Machine-learning estimates, not calculations

ferroelectric orthorhombic HfO2, nearest-neighbor pair of W substituting for Hf and a La_Hf substitution by ML-estimated HSE06 -> binding energy associated with La_Hf(-1) + W_Hf(+2) → La_Hf–W_Hf(+1) 0.6 eV
diamond, 1NN complex of an extra O atom between lattice sites with an extra Ni atom between lattice sites by ML-estimated HSE06 -> Fermi-level-dependent binding energy at the conduction band's bottom 0.82 eV
Si (space group Fd-3m), Au interstitial [-1], diamond-cubic by surrogate HSE06 -> rate-limiting migration barrier 0.73 eV
wurtzite GaN, complex formed by Si at the Ga position and interstitial vanadium by surrogate HSE06 -> binding energy (positive if they attract) (Si_Ga(+1) + vanadium_i(+2) → Si_Ga–vanadium_i(+3)) -0.9 eV
monoclinic ZrO2, 1NN complex of the Be_Zr substitutional defect with one Cl atom in place of a host O atom by estimated HSE06 -> binding energy (positive if they attract) (Be_Zr(+1) + Cl_O(+2) → Be_Zr–Cl_O(+3)) 2.34 eV
4H-SiC, nearest-neighbor pair of an As atom occupying a Si site and an Ag_Si substitution by estimated HSE06 (remark: shallow levels aren't counted) -> transition level above valence band (0/-1) 1.29 eV
corundum (Al2O3), 1NN complex of the Nb_Al substitutional defect with Al on the O sublattice by surrogate HSE06 (remark: shallow levels aren't counted) -> transition level above valence band (+3/+2) 2.99 eV
GeO2 (space group P3121), Mn interstitial in the +3 charge state, α-quartz by surrogate r2SCAN -> migration enthalpy 0.39 eV
In2O3 (space group Ia-3), strontium migration by the vacancy mechanism, bixbyite, on In's site, paired with a vacancy of In, charge -4 by surrogate r2SCAN -> long-range migration barrier 2.28 eV
alpha-quartz SiO2, nearest-neighbor pair of an O_i interstitial and a Be_i interstitial by ML-predicted HSE06 -> reaction energy gain for Be_i(+2) + O_i(0) → Be_i–O_i(+2) 0.62 eV
YOF (space group R-3m), Mn_int in the +2 charge state, rhombohedral by ML-estimated r2SCAN -> migration enthalpy 2.06 eV
2H-AlN, Mn on Al's site next to interstitial Co by ML-predicted HSE06 -> complex binding energy, Mn_Al(-1) + Co_i(0) → Mn_Al–Co_i(-1) 0.84 eV
Hf0.5Zr0.5O2 in hafnia's polar orthorhombic form, with Hf and Zr in alternate (001) planes, nearest-neighbor pair of Zn on the Zr site and an Y atom occupying a Hf site by ML-estimated HSE06 -> pair binding energy at total charge -1 0.59 eV
Sc2O3, +2 state of mobile interstitial S, bixbyite by ML-predicted HSE06 -> energy barrier for diffusion (excluding formation) 1.67 eV
CdTe, N atom at an interstitial site in the -1 charge state, zinc-blende by ML-estimated HSE06 -> migration energy 1.02 eV
bulk hexagonal BN, diffusing Bi interstitials [+1] by ML-HSE06 -> rate-limiting migration barrier 0.24 eV
ZnSe, I on interstitial sites [-1], zinc-blende by estimated HSE06 -> migration energy 0.97 eV